non-crystalline 43.1Nb2O5·29.3Ta2O5·27.6TeO2 by ML-r2SCAN+rVV10 (remark: a learned potential made the glass) => per-atom formation energy -2.66 eV per atom
a-W59Ba15Nb14Fe12 by ML-DFT-r2SCAN (remark: a learned potential made the glass) => per-atom formation energy 0.46 eV per atom
amorphous Sb35Te49Se16 by ML-r2SCAN+rVV10 (remark: a learned potential made the glass) => per-atom formation energy -0.03 eV per atom
non-crystalline (TiO2)0.46(ZrO2)0.26(HfO2)0.25(SiO2)0.03 by ML-r2SCAN+rVV10 (remark: a learned potential made the glass) => per-atom formation energy -3.50 eV per atom
non-crystalline 52.1WO3·21.2La2O3·26.7SiO2 by ML-r2SCAN+rVV10 (remark: a learned potential made the glass) => per-atom formation energy -2.90 eV per atom
amorphous W74Al26 oxide by ML-r2SCAN+rVV10 (remark: a learned potential made the glass) => per-atom formation energy -2.41 eV per atom
non-crystalline Ge9Sb36Se55 by ML-r2SCAN+rVV10 (remark: a learned potential made the glass) => per-atom formation energy -0.18 eV per atom
amorphous Ta87B7Al6 by ML-DFT-r2SCAN (remark: a learned potential made the glass) => per-atom formation energy 0.08 eV per atom
non-crystalline 56ZrO2·36HfO2·8BaO by ML-r2SCAN+rVV10 (remark: a learned potential made the glass) => per-atom formation energy -3.67 eV per atom
amorphous Zr76Ge19S5 oxide by ML-r2SCAN+rVV10 (remark: a learned potential made the glass) => per-atom formation energy -3.22 eV per atom
non-crystalline 66.7Ta2O5·18.3TiO2·15GeO2 by ML-r2SCAN+rVV10 (remark: a learned potential made the glass) => per-atom formation energy -2.95 eV per atom
non-crystalline 95PbO·5HfO2 by ML-r2SCAN+rVV10 (remark: a learned potential made the glass) => per-atom formation energy -1.38 eV per atom
amorphous Co58B19Ti23 by ML-DFT-r2SCAN (remark: a learned potential made the glass) => per-atom formation energy -0.17 eV per atom
non-crystalline Si66C34 (at.%, ρ = 2.321 g/cm³) by ML-r2SCAN+rVV10 (remark: a learned potential made the glass) => per-atom formation energy 0.32 eV per atom
non-crystalline 57.3SiO2·38.5TiO2·4.2Ta2O5 by ML-r2SCAN+rVV10 (remark: a learned potential made the glass) => per-atom formation energy -3.07 eV per atom
amorphous Sn66Ti34 oxynitride with 8% N by ML-r2SCAN+rVV10 (remark: a learned potential made the glass) => per-atom formation energy -2.18 eV per atom